These calculated values have been blurred a little, so none is exact.

Within the approximate HSE approximation, the binding energy (Ga(Si)′ + Cu(i)′ ⇌ (Ga(Si)-Cu(i))′′, energy released on pairing) for Ga on Si's site next to interstitial Cu in α-quartz SiO2 (P3221) (remark: the host may rearrange around Ga_Si–Cu_i(-2); the host may rearrange around Cu_i(-1)) takes the value about -0.28 eV.
Approximate r²SCAN with HSE06 band edges | CoSi2 on top of AlP(110) (remark: this method failed a lab check: a barrier's change between two contacts on one III–V crystal; this method failed a lab check: a barrier's change between two nitrides or other such compounds on Si or Ge) | n-type barrier height | 0.93 eV
The approximate r²SCAN binding energy between a solute atom and a vacancy (positive if favourable) for diffusion of the Ta(Al)-Va(Al) complex in fcc Al (#225) is 0.13 eV.
Using approximate HSE, we find that the binding energy (neutral defects, energy released on pairing) for the complex formed by gallium on the cadmium site and sodium on the cadmium site in sphalerite-type CdTe is 2.20 eV.
We consider I4/mcm Zr2Si(101) on Pnnm FeAs2(010) (remark: this method failed a lab check: a barrier's change between two metals on one substrate), for which the approximate r²SCAN+rVV10 with HSE06 band edges n-type barrier height is 0.15 eV.
Note that the approximate HSE binding energy (O(As)• + Va(As)′ ⇌ (O(As)-Va(As))×, energy released on pairing) for O on As's site next to a vacancy of As in zinc-blende AlAs (F-43m) (remark: the host may rearrange around O_As–v_As(0); O_As–v_As can rearrange into a lower defect) is about 1.65 eV.
What does approximate r²SCAN give for the segregation energy per defect of the Mo Σ17(410) grain boundary (structure II) co-doped with C (interstitial sites 1 and 2) and O (small-volume substitutional site)? about -2.65 eV.
As for the In0.5Al0.5As/InP(001) heterojunction with an interfacial F interstitial (impurity sheet density 1.43×10¹⁴ cm⁻²), the energy difference, bulk interstitial in InP minus principal interface site with approximate HSE comes out at about 0.73 eV.
Note on Al0.5Ga0.5As/GaAs0.9375Sb0.0625 on GaAs(001): barrier height for holes going from the first layer to the second layer with approximate HSE06 with spin–orbit coupling is -0.37 eV.
In the approximate HSE description of Sc migration by the vacancy mechanism in Al2O3 (R-3c, corundum, on Al's site, paired with a vacancy of Al, charge -3), the migration barrier in all three dimensions is about 2.18 eV.
Within the approximate HSE06 with spin–orbit coupling approximation, the barrier height for holes going from the first layer to the second layer for the GaP0.875As0.125–Al0.125Ga0.875P0.8125Sb0.1875 heterointerface grown on GaP(001) takes the value -0.4 eV.
